Estimated by a model fitted to DFT

{"compound": "hexagonal Sr(0001)/cubic ZrIr3(111) junction", "method": "ML-predicted r2SCAN+rVV10", "work of separation [J/m²]": 2.5}
{"compound": "rhombohedral Bi2GeTe4(0001)/rhombohedral RbLaO2(10-14) junction", "method": "ML-predicted r2SCAN+rVV10", "work of separation [J/m²]": 0.4}
{"compound": "I4/mmm Mn2Au(110) on I4/mmm Tb2O2Te(102)", "method": "ML-predicted r2SCAN+rVV10", "remark": "this method failed a lab check: work of separation", "work of separation [J/m²]": 1.2}
{"compound": "CsCl-type HoMg(100)/bct In(110) junction", "method": "ML-predicted r2SCAN+rVV10", "work of separation [J/m²]": 2.3}
{"compound": "cubic Fe3O4(111)/trigonal Cs2PtC2(10-10) junction", "method": "ML-predicted r2SCAN+rVV10", "remark": "this method failed a lab check: work of separation", "work of separation [J/m²]": 0.9}
{"compound": "hexagonal YSi2(11-20)/tetragonal BaS3(100) junction", "method": "ML-predicted r2SCAN+rVV10", "remark": "this method failed a lab check: work of separation", "work of separation [J/m²]": 1.6}
{"compound": "TiAl3-type NbGa3(001)/cubic AlP(100) junction", "method": "ML-predicted r2SCAN+rVV10", "remark": "this method failed a lab check: work of separation", "work of separation [J/m²]": 2.4}
{"compound": "TiAl3-type NbGa3(001)/cubic YZn(100) junction", "method": "ML-predicted r2SCAN+rVV10", "work of separation [J/m²]": 2.8}